(110)-oriented cubic CaLa12Ni6 surface [No. 204] / ML-r2SCAN+rVV10 / WF: 2.9 eV
Zn(0001) on MgF2(101) (rutile structure) / ML-r2SCAN+rVV10 (remark: this method failed a lab check) / ideal work of separation (W_sep): 0.3 J/m²
cubic LaN [No. 225], N vacancy diffusion, ion charge: -3, path: the easiest / ML-r2SCAN on a learned potential's paths / activation barrier for hopping: 1.5 eV
(100)-oriented cubic BaHgHf2Se6 surface [No. 225] / an ML model of the study of adsorption in HSE06 (starting from r2SCAN's structures) / CO adsorption energy (HSE06): -0.4 eV
ScNiSi–silicon(111) interface / ML-r2SCAN / specific interfacial energy: 0.7 J/m²
GaAs0.8125Sb0.1875/GaAs0.6875P0.3125 on AlAs(001) / ML-HSE06 + SOC (remark: this method failed a lab check) / valence-band edge of GaAs0.8125Sb0.1875 above that of GaAs0.6875P0.3125: 0.4 eV
trigonal Zr2C3Ir [No. 165] / ML-r2SCAN / plasma frequency: 3.5 eV
monoclinic Mo2Fe2Os2AlAg [No. 5] / ML-r2SCAN / shear modulus μ: 84 GPa
LuZr3Fe5SiP4 [P-62m] / ML-r2SCAN / bulk elastic modulus: 151 GPa
palladium hydride–InAlP2(110) interface / ML-r2SCAN with HSE06 band edges (remark: this method failed a lab check) / Schottky barrier height for electrons: 1.2 eV
Cu with Be in solid solution (650 K) / ML-r2SCAN / free energy of grain boundary segregation: -0.4 eV
tetragonal Sr4Ca8Al3BO16F4 [No. 140] / ML-r2SCAN (remark: without LO-TO splitting) / highest phonon wavenumber at q = 0 (without LO–TO splitting): 1027 cm^-1